At the ML-HSE level, a (010)-oriented Ca3Te4Se2O15 surface [#61] (from the bulk band edges) shows an IP of 7.25 eV.
According to ML-HSE, Ta5Nb4Sn2Pd8 [Cmcm] has an estimated bandgap energy of 0.00 eV.
According to ML-r²SCAN, a (131)-oriented ZrSc7Ga8Co8 surface [#65] has a surface energy per unit area of 1.69 J m⁻².
At the ML-r²SCAN level, the (100) surface of FeB2Rh2 [P4/m] shows a surface energy per unit area of 2.05 J m⁻².